{"formula": "Zn3AgPd4", "sg": "Pmmm, #47", "xc": "ML-DFT (r2SCAN)", "mean sound speed [km/s]": 2.44}
{"formula": "BaSrRu2O8", "sg": "R-3", "xc": "ML-DFT (r2SCAN)", "mean sound speed [km/s]": 1.98}
{"formula": "In3TaPt2Y3", "sg": "P-62m, #189", "xc": "ML-DFT (r2SCAN)", "mean sound speed [km/s]": 2.39}
{"formula": "GaLa2Y2", "sg": "Immm, #71", "xc": "ML-DFT (r2SCAN)", "mean sound speed [km/s]": 2.19}
{"formula": "Ba4Mg3Zn", "sg": "P4/mmm", "xc": "ML-DFT (r2SCAN)", "mean sound speed [km/s]": 1.99}
{"formula": "GaAu8Ag2", "sg": "C2/m, #12", "xc": "ML-DFT (r2SCAN)", "mean sound speed [km/s]": 1.28}
{"formula": "AuY3Sr2", "sg": "Cm, #8", "xc": "ML-DFT (r2SCAN)", "mean sound speed [km/s]": 2.02}
{"formula": "Bi3NiSmO8", "sg": "Pmm2, #25", "xc": "ML-DFT (r2SCAN)", "mean sound speed [km/s]": 2.69}
{"formula": "CuAuZnNb", "sg": "I-4m2, #119", "xc": "ML-DFT (r2SCAN)", "mean sound speed [km/s]": 2.12}
{"formula": "Bi3HfY2Ca2N4", "sg": "I4/m, #87", "xc": "ML-r2SCAN+rVV10", "mean sound speed [km/s]": 2.30}
{"formula": "Ga3MgY8S3", "sg": "R-3m, #166", "xc": "ML-DFT (r2SCAN)", "mean sound speed [km/s]": 3.21}
{"formula": "Zr8Co3Ru2Rh3", "sg": "R3m", "xc": "ML-DFT (r2SCAN)", "mean sound speed [km/s]": 3.05}
{"formula": "Ag6Y2Ca", "sg": "P6/mmm, #191", "xc": "ML-DFT (r2SCAN)", "mean sound speed [km/s]": 1.76}
{"formula": "La3RhCo", "sg": "Pmmn", "xc": "ML-DFT (r2SCAN)", "mean sound speed [km/s]": 1.43}
{"formula": "Ti2ZrSr3O9", "sg": "P-3m1, #164", "xc": "ML-DFT (r2SCAN)", "mean sound speed [km/s]": 5.13}
{"formula": "Pd9InV2", "sg": "P4/mmm, #123", "xc": "ML-DFT (r2SCAN)", "mean sound speed [km/s]": 2.86}
{"formula": "Sr2VN(PN4)2", "sg": "Cc", "xc": "ML-r2SCAN+U", "mean sound speed [km/s]": 3.79}
{"formula": "BaTa2Se4", "sg": "Pmm2", "xc": "ML-r2SCAN+rVV10", "mean sound speed [km/s]": 2.33}
{"formula": "CuAlCr4S8", "sg": "F-43m", "xc": "ML-DFT (r2SCAN)", "mean sound speed [km/s]": 4.02}
{"formula": "Au8Ag2InSc2Mg7", "sg": "Aea2, #41", "xc": "ML-DFT (r2SCAN)", "mean sound speed [km/s]": 2.04}
{"formula": "ScP5O14", "sg": "C2/m, #12", "xc": "ML-DFT (r2SCAN)", "mean sound speed [km/s]": 3.94}
{"formula": "Pt3Pb2S2", "sg": "R-3m", "xc": "ML-DFT (r2SCAN)", "mean sound speed [km/s]": 1.65}
{"formula": "RuTa3Hf2", "sg": "P63/mmc, #194", "xc": "ML-DFT (r2SCAN)", "mean sound speed [km/s]": 2.64}
{"formula": "CrGe2", "sg": "P63/mmc, #194", "xc": "ML-DFT (r2SCAN)", "mean sound speed [km/s]": 3.37}